FeSbO4 (iron antimonate) [R3c, #161] by ML-r²SCAN (remark: without LO-TO splitting) -> maximum zone-center phonon frequency (no LO-TO splitting) 777 1/cm
ZrSn(PO4)2 [C2/m, #12], N_O center by ML-HSE06 (remark: further charges may be stable) -> (+/0) CTL above the VBM 0.7 eV